Predictions of a model fitted to DFT for known or invented materials (not first-principles results)

With ML-DFT-HSE06, we obtain for Al on Zn's site in CdZn4Se5 (I-4m2) (remark: further charges may be stable) a transition level above valence band (+1/0) of 2.10 eV.

Calculations on tellurium in nickel at 750 K with ML-DFT-r2SCAN yield a free energy of segregation to grain boundaries of -0.92 eV.

With ML-RPBE, we obtain for the (001) face of monoclinic Ta5Al3Si2Te6S4 (C2) an adsorption energy of N by RPBE of 0.98 eV.

With ML-DFT-r2SCAN, we obtain for the (11-20) face of rhombohedral Sc7O3N4 (R3) a work function of 2.61 eV.